Estimates, from a fitted model

# ML-estimated fundamental gap [eV]; ML-estimated total thermal conductivity [W/(m K)]
CsCe$_{2}$I$_{0.1}$Br$_{6.9}$ [Pnma], 3.5, 0.57
ZnAg$_{2}$S$_{2}$, 1.7, 0.499
V0.01Ge0.99Te, 0.66, 1.88
Pb$_{0.91}$Ge$_{0.09}$S, 0.76, 0.98
GdNi$_{0.8}$Co$_{0.2}$Sb, 0.32, 1.93
Cs$_{4}$Pt(PbI$_{4}$)$_{3}$ [Pnma], 1.5, 0.216
LiNi$_{0.05}$Mn$_{1.95}$O$_{4}$, 1.2, 4.09
Ce3MnO8, 2.3, 4.87